Surrogate-model predictions

Hf(0001) [P6$_3$/mmc] deposited on TaNi$_3$(001) [Pmmn] | estimated r2SCAN+rVV10 | work of interfacial separation 4.83 J m⁻²